ytterbium telluride (Yb<sub>2</sub>Te) (Pnma) by ML-r²SCAN+rVV10 => net spin moment 0.00 Bohr magnetons per atom
vanadium cobalt nitride (V<sub>9</sub>Co<sub>2</sub>N<sub>4</sub>) (P-3c1), neutral nitrogen vacancy defect (Va<sub>N</sub>) by ML-r²SCAN => vacancy-induced Δμ<sub>tot</sub> 0.01 Bohr magnetons
nickel bismuth platinum sulfide (Ni<sub>9</sub>Bi<sub>2</sub>Pt<sub>4</sub>S<sub>26</sub>) (R-3) by ML-r²SCAN => ρλ product along the least favorable axis 131 ×10⁻¹⁶ Ω m²
Ba<sub>3</sub>BiI<sub>6</sub>Mn<sub>3</sub>O<sub>12</sub>Sb<sub>2</sub> (I-4) by ML-r²SCAN+U => F<sub>vib</sub>(1000 K) -372 meV per atom
lanthanum iron gold carbide (La<sub>2</sub>FeAuC) (P4/mmm) by ML-r²SCAN => ρλ product along the least favorable axis 28 ×10⁻¹⁶ Ω m²
gadolinium iridium oxide (Gd<sub>2</sub>IrO<sub>5</sub>) (I4/m) by ML-r²SCAN and PBEsol+U => total IR intensity 7647 km/mol
O<sub>6</sub>PdPtTe (C2/c) by ML-r²SCAN shifted to the HSE06 gap => coefficient of direct absorption for 589 nm light 4 per μm
AgGa<sub>5</sub>S<sub>4</sub>Te<sub>4</sub> (P-42m) by ML-r²SCAN+rVV10 => volume per atom 26 Å^3/atom